MnRu5Ge6 (Cmmm) / ML-DFT-r2SCAN / single-crystal elastic constant C13: 145 GPa
Ti3Mn2Mg intermetallic (P4/mmm) / ML-DFT-r2SCAN / mean-field transition temperature T_MF: 694 K